# Machine-learning estimates for known or invented materials

compound  symmetry  functional  cohesive energy with spin-orbit coupling [eV/atom]
Pr9 Sn5  R-3, #148  ML-r2SCAN  4.38